# Output of a DFT surrogate for materials that may not exist

monolayer MoSSe (Se side down) on Ta2Se by ML-r2SCAN+rVV10 with HSE06 band edges (remark: this method failed a lab check) => n-type barrier height 0.4 eV
CaHfSi2O7 (space group C2, #5), vacant O site by ML-hybrid DFT (HSE06) (remark: further charges may be stable) => (0/-) CTL above the VBM 6.3 eV
O-terminated diamond(110) covered by Pt2Ge by ML-r2SCAN with HSE06 band edges (remark: this method failed a lab check) => n-type barrier height 3.3 eV
Hf3InPd2 (space group I4/mmm, #139) by ML-DFT (r2SCAN) => shear modulus of elasticity 43 GPa
single-layer PtSe2 contacted by Pd(111) by ML-r2SCAN+rVV10 with HSE06 band edges (remark: this method failed a lab check) => n-type barrier height 1.2 eV
two-layer PSnTe slab by ML-r2SCAN+rVV10 (remark: this method failed a lab check) => work of separation W_sep 0.33 J m⁻²
Ag2AlGaTe2Se2 (space group C2, #5) by ML-r2SCAN and r2SCAN+rVV10 => high-frequency dielectric constant ε_∞ 7.7
Ge(111) covered by GdB6 by ML-r2SCAN with HSE06 band edges (remark: this method failed a lab check; 4f levels left out) => n-type barrier height 0.5 eV
SrFeAsO (space group Pm), (010) surface by ML-DFT (r2SCAN) => electron work function 3.6 eV
Pd(111) on top of Si-terminated W5Si3(110) (W5Si3 type) by ML-r2SCAN+rVV10 (remark: this method failed a lab check) => W_sep 4.0 J m⁻²
TaV2N5 (space group C2/m), (001) surface by ML-DFT (r2SCAN) => surface energy 0.7 J m⁻²
Cu3NbTe4 (space group P-43m, #215), Nb interstitial by ML-r2SCAN+rVV10 with HSE06 band edges (remark: further charges may be stable) => (+/0) CTL above the VBM 1.0 eV
Sr6Ag2O (space group C2), (11-1) surface by ML-DFT (r2SCAN) => electron work function 2.6 eV
amorphous As55Al33Ti12 oxynitride with 14% N by ML-hybrid DFT (HSE06) (remark: a learned potential made the glass) => estimated band gap E_g including band-tail states 3.5 eV
K4U3PuO12 (space group C2/m, #12) by ML-r2SCAN+U (remark: without LO-TO splitting) => top zone-centre optical mode 745 cm^-1
a-Al23.3La13.9Si3.7O51.5N7.7 by ML-DFT (r2SCAN) (remark: a learned potential made the glass) => static k value 14
Ga2AsP(001) covered by HfGe by ML-r2SCAN with HSE06 band edges (remark: this method failed a lab check) => n-type barrier height 1.0 eV
Sr4MgIn3 (space group R-3m, #166) by ML-DFT (r2SCAN) => free-carrier plasma frequency 4.1 eV
YBeVO4 (space group Pnma, #62) by ML-DFT (r2SCAN) => electron effective mass 6 m_0
single-layer GaSe contacted by NbSe2 by ML-r2SCAN+rVV10 => unrelaxed work of adhesion 0.3 J m⁻²
Cs5Ba3Ag3Br2Cl12 (space group P-1, #2) by ML-r2SCAN+rVV10 => bulk modulus K 21 GPa
Ca2BiSbO6 (space group P21/c, #14) by ML-DFT (r2SCAN) => hole effective mass m_p* 1.2 m_0
Mo(110) on PdCoO2(01−11) (delafossite structure) by ML-r2SCAN+rVV10 (remark: this method failed a lab check) => W_sep 3.7 J m⁻²
In0.3125Ga0.6875P/AlP on GaAs(001) by ML-HSE06 with spin–orbit coupling (remark: this method failed a lab check) => valence band offset E_v(first layer) − E_v(second layer) 0.5 eV